Estimated by a model fitted to DFT

According to ML-HSE06, substitutional Na on the Hf site next to the O self-interstitial in o-hafnium dioxide in Pca2₁, No. 29 has an association energy for neutral pair from neutral constituents (energy cost of separating the pair) of 1.74 eV.